These calculated values have been blurred a little, so none is exact.

In approximate HSE06, the binding energy (positive if they attract) (between neutral defects) associated with Mg on Hf's site next to N on O's site in HfZrO4 (Pc, an ordered alloy) (remark: the host may rearrange around Mg_Hf–N_O(0); the host may rearrange around Mg_Hf(0)) is about 2.92 eV.
Turning to a nearest-neighbor C_S–Ta_Mo pair in 2H-MoS2 (#194), the approximate HSE06 binding energy (positive if they attract) (between neutral defects) amounts to about -0.10 eV.
With the approximate HSE06 functional, the binding energy (positive if they attract) (between neutral defects) for a nearest-neighbor Ge_Al–Li_Al pair in wurtzite AlN (#186) works out to about 5.08 eV.
Using approximate HSE06, we find that the binding energy (positive if they attract) (between neutral defects) for a nearest-neighbor La_Hf–Y_Hf pair in HfZrO4 (#7, modeled as an ordered alloy) is 0.7 eV.
If approximate HSE06 is used for a nearest-neighbor F_O–Zn_Ga pair in monoclinic Ga2O3, the resulting binding energy (positive if they attract) (between neutral defects) is 3.73 eV.
Approximate HSE06 | P on Si's site next to P on Si's site in Si2N2O (Cmc21) | binding energy (positive if they attract) (between neutral defects) | about 2.82 eV
Here the binding energy (positive if they attract) (between neutral defects) for a nearest-neighbor Ga_Si–V_Si pair in diamond cubic Si is given by approximate HSE06 as about 1.3 eV.
For a nearest-neighbor B_Mg–N_O pair in MgO (#225), approximate HSE06 gives the binding energy (positive if they attract) (between neutral defects) as about 5.1 eV.
[approximate HSE06] The binding energy (positive if they attract) (between neutral defects) for a nearest-neighbor Mg_Al–Si_Al pair in θ-Al2O3 is about 6.1 eV.
Checked the approximate HSE06 binding energy (positive if they attract) (between neutral defects) for a nearest-neighbor F_O–Sb_Sn pair in tetragonal rutile SnO2 and got about -0.9 eV.
Result for a nearest-neighbor Y_Zr–H_i pair in HfZrO4 (#7, modeled as an ordered alloy), approximate HSE06 level, binding energy (positive if they attract) (between neutral defects): 4.33 eV.
Q: What is the approximate HSE06 binding energy (positive if they attract) (between neutral defects) for a nearest-neighbor V_O–V_O pair in α-Al2O3? A: 0.7 eV.
Evaluating the binding energy (positive if they attract) (between neutral defects) for a nearest-neighbor N_O–F_i pair in m-ZrO2 (remark: N_O–F_i(0) can rearrange into a lower defect; N_O–F_i can rearrange into a lower defect; the host may rearrange around F_i(0); F_i can rearrange into a lower defect) with approximate HSE06 gives 2.21 eV.
Going by approximate HSE06, the binding energy (positive if they attract) (between neutral defects) for a nearest-neighbor F_O–Sb_Ge pair in argutite (GeO2) should be about -0.12 eV.
Applied to a nearest-neighbor Cd_In–Mg_In pair in cubic InP (#216) (remark: the host may rearrange around Cd_In–Mg_In(0)), approximate HSE06 gives the binding energy (positive if they attract) (between neutral defects) as 0.01 eV.
Approximate HSE06 binding energy (positive if they attract) (between neutral defects) for a nearest-neighbor Al_Si–Te_Si pair in Si-I: 1.7 eV.
